Estimated by a model fitted to DFT

1. 4H-SiC (P63mc), Ba on Si's site next to Sc on Si's site: estimated HSE06 (remark: shallow levels aren't counted) transition level ε(0/-1) measured from the VBM 0.92 eV